| compound | symmetry | method | E_form [eV/atom] |
|---|---|---|---|
| rhombohedral Be1 Mg3 S6 Si1 | R3̄m, #166 | ML-r²SCAN+rVV10 | -1.2 |